# Properties predicted by machine learning for materials that may not exist (not calculations)

Formula; Symmetry; Theory; Remark; Result
In0.125Ga0.875As0.4375P0.5625/Ge0.3125Si0.6875 heterostructure (substrate: Si(001)); -; ML-HSE06 + spin-orbit coupling; this method failed a lab check; VBO (In0.125Ga0.875As0.4375P0.5625 − Si0.6875Ge0.3125) -0.07 eV
MnPo2(111); Pa-3; ML-r2SCAN+rVV10; -; work function 4.78 eV